| Formula | Method | Interface energy E_int [J m⁻²] |
|---|---|---|
| TiB2 on Si(111), with segregated Ge | ML-DFT-r2SCAN | 2.0 |
| AuGa₂/3C-SiC(110) interface | ML-DFT-r2SCAN | 1.9 |
| ScGe on InAs(001) | ML-DFT-r2SCAN | -0.2 |
| Hf₂Pd/c-BN(001) interface | ML-DFT-r2SCAN | 2.3 |
| Mo2B on BeTe(110) | ML-DFT-r2SCAN | 1.8 |
| HfRh₃/AlGaSb₂(001) interface | ML-DFT-r2SCAN | 0.2 |
| Ca₅Sb₃/Si(100) interface | ML-DFT-r2SCAN | 0.5 |
| Sc₃Si₅/SiGe(110) interface | ML-DFT-r2SCAN | 0.7 |